Machine-learning estimates, not calculations

| Compound | Method | Remark | Work of separation [J m-2] |
|---|---|---|---|
| tetragonal titanium aluminide (101)/hexagonal palladium silicide (11-21) interface | ML-predicted r2SCAN+rVV10 | - | 3.52 |
| Fm-3m Al(111) on Pm-3m MgPd(111) | ML-predicted r2SCAN+rVV10 | - | 2.98 |
| β-Mn-type Mo₃Al₂C(110)/cubic gallium phosphide (110) interface | ML-predicted r2SCAN+rVV10 | this method failed a lab check: work of separation | 2.23 |
| cubic MgPd(100)/hcp thallium(10-11) interface | ML-predicted r2SCAN+rVV10 | - | 2.16 |
| F-43m BeSe(100) on P4/mbm RbAlF4(001) | ML-predicted r2SCAN+rVV10 | - | 0.16 |
| magnesium(0001)/lithiophosphate-type lithium phosphate (110) interface | ML-predicted r2SCAN+rVV10 | this method failed a lab check: a work of adhesion's change between two substrates | 0.39 |
| B2 HoRh(111)/hcp lutetium(10-11) interface | ML-predicted r2SCAN+rVV10 | - | 3.43 |
| hcp osmium(10-11)/B20 PdGa(110) interface | ML-predicted r2SCAN+rVV10 | - | 4.17 |
| cubic hafnium dodecaboride (100)/rhombohedral NaTlO₂(10-14) interface | ML-predicted r2SCAN+rVV10 | this method failed a lab check: work of separation | 1.47 |
| monoclinic Hf₂Te(001)/perovskite yttrium chromite (001) interface | ML-predicted r2SCAN+rVV10 | this method failed a lab check: work of separation | 1.56 |
| Cmcm YSi(001) on P63/mmc Co(10-11) | ML-predicted r2SCAN+rVV10 | - | 2.84 |
| hafnium(0001)/thortveitite-type scandium disilicate (110) interface | ML-predicted r2SCAN+rVV10 | this method failed a lab check: a work of adhesion's change between two substrates | 1.56 |